Predictions of a model fitted to DFT for known or invented materials

Calculations on a neutral missing Ca atom in Ca₃Cu₂ [I4̄2m] (under calcium-rich conditions) with ML-DFT-r2SCAN yield a defect formation energy of 1.18 eV.